Machine-learning estimates, not calculations

[ML-predicted HSE06 hybrid DFT] rock-salt magnesium monoxide, Mg-vacancy-assisted migration of Mg-site Nb, +1 charge state: migration barrier = 3.46 eV
[surrogate r2SCAN meta-GGA] zinc-blende ZnS, Br interstitial migration, +1 charge state: migration barrier = 0.63 eV
[surrogate r2SCAN meta-GGA] SiC (space group F-43m), Mn migration by the interstitial mechanism, 3C, charge +3: migration barrier = 3.23 eV
[ML-estimated r2SCAN meta-GGA] GeO2 (space group P42/mnm), Pd migration by the interstitial mechanism, rutile, charge 0: migration barrier = 0.37 eV
[ML-predicted HSE06 hybrid DFT] β-trisilicon tetranitride, N-vacancy-assisted migration of N-site Se, neutral: migration barrier = 5.21 eV
[ML-estimated r2SCAN meta-GGA] wurtzite beryllium monoxide, O-vacancy-assisted migration of O-site F, +1 charge state: migration barrier = 4.76 eV
[ML-predicted r2SCAN meta-GGA] CdTe (space group F-43m), Mo migration by the interstitial mechanism, zinc-blende, charge 0: migration barrier = 0.67 eV
[ML-predicted r2SCAN meta-GGA] zinc-blende gallium monophosphide, Mn interstitial migration, +1 charge state: migration barrier = 0.54 eV
[estimated HSE06 hybrid DFT] Si (space group Fd-3m), Pd migration by the vacancy mechanism, diamond-cubic, on Si's site, paired with a vacancy of Si, charge 0: migration barrier = 1.28 eV
[ML-predicted r2SCAN meta-GGA] SnO (space group P4/nmm), Pd migration by the interstitial mechanism, tetragonal, charge +2: migration barrier = 0.83 eV
[estimated HSE06 hybrid DFT] rhombohedral lanthanum aluminum oxide, Lu interstitial migration, +3 charge state: migration barrier = 2.21 eV
[ML-predicted r2SCAN meta-GGA] polar orthorhombic hafnium dioxide, Hf-vacancy-assisted migration of Hf-site Mn, -1 charge state: migration barrier = 2.85 eV
[ML-predicted r2SCAN meta-GGA] β-gallia, Ga-vacancy-assisted migration of Ga-site La, -3 charge state: migration barrier = 2.49 eV
[ML-estimated r2SCAN meta-GGA] tetragonal zirconium oxide, He interstitial migration, neutral: migration barrier = 1.3 eV
[estimated r2SCAN meta-GGA] wurtzite zinc monoxide, Al interstitial migration, +1 charge state: migration barrier = 1.14 eV
[surrogate HSE06 hybrid DFT] diamond-cubic carbon, C-vacancy-assisted migration of C-site S, +2 charge state: migration barrier = 7.94 eV
[ML-estimated r2SCAN meta-GGA] ordered ferroelectric Hf0.5Zr0.5O2, Fe interstitial migration, +1 charge state: migration barrier = 1.9 eV
[ML-r2SCAN meta-GGA] zinc-blende ZnTe, Co interstitial migration, +3 charge state: migration barrier = 0.94 eV
[ML-estimated HSE06 hybrid DFT] Al2O3 (space group C2/m), Ru migration by the interstitial mechanism, θ-phase, charge +2: migration barrier = 1.29 eV
[ML-r2SCAN meta-GGA] BAs (space group F-43m), Te migration by the interstitial mechanism, zinc-blende, charge -2: migration barrier = 1.83 eV
[surrogate r2SCAN meta-GGA] cuprite dicopper oxide, B interstitial migration, +1 charge state: migration barrier = 0.8 eV
[estimated r2SCAN meta-GGA] ZrSiO4 (space group I41/amd), Ge migration by the interstitial mechanism, zircon-type, charge -2: migration barrier = 0.77 eV
[ML-estimated r2SCAN meta-GGA] wurtzite gallium mononitride, Ga-vacancy-assisted migration of Ga-site K, -5 charge state: migration barrier = 2.44 eV
[ML-predicted r2SCAN meta-GGA] zinc-blende aluminium arsenide, Mo interstitial migration, +2 charge state: migration barrier = 1.36 eV